Estimates, from a fitted model

# ML-estimated formation enthalpy [eV per atom]; ML-estimated θ_D [kelvins]; ML-estimated highest phonon frequency [cm⁻¹]; ML-estimated volume per atom [Å³]; ML-estimated rigidity modulus [GPa]
Mg-Bi compound MgBi -0.27, 160, 190, 29.1, 15.9
cadmium magnesium oxide Cd0.19Mg0.81O -2.73, 690, 560, 10.08, 99
monoclinic Tb5AsO10 (P21/c) -3.47, 420, 740, 13.76, 68
monoclinic TiTeO5 (C2/c) -2.01, 530, 890, 11.57, 82
La6Sb3NO19 -2.79, 380, 930, 14.16, 47.2
NaBBr4 -1.06, 130, 640, 29.7, 4.57
RbHf2Se6 -1.28, 160, 240, 28.9, 15.0
CdB1.95Al0.05H8 -0.01, 260, 2600, 10.82, 6.6
sodium oxide NaO13 -0.13, 250, 1500, 14.11, 7.7
Eu2Zr2O5S2 -3.25, 390, 590, 15.81, 62
MgLi4(ClO)2 -2.32, 550, 610, 12.73, 36.9
europium strontium oxide Eu0.9Sr0.1O -3.15, 340, 290, 17.22, 54
Re7P3 (I-43m) -0.25, 360, 420, 13.82, 135
TiBr -1.08, 230, 260, 22.2, 20.2
potassium cobalt oxide KCoO -1.15, 270, 630, 19.20, 17.5
As4H4 0.14, 200, 1700, 16.30, 8.7
Cd3Se2I2 -0.69, 140, 200, 31.6, 10.4
Li3Ta3Zn6B4O21 -2.52, 440, 1200, 10.65, 53
CaLaInIrO6 -2.38, 380, 690, 12.90, 54
LiH2BO3 -1.95, 460, 3100, 8.83, 18.6
europium bismuth oxide Eu2Bi2O5 -2.31, 260, 500, 16.91, 37.5
Eu3IO4 -3.14, 280, 460, 17.86, 40.8
orthorhombic LaSeI (Pmmn) -2.05, 160, 190, 36.2, 13.9
cesium indium chloride CsIn4Cl -0.57, 140, 180, 32.7, 10.5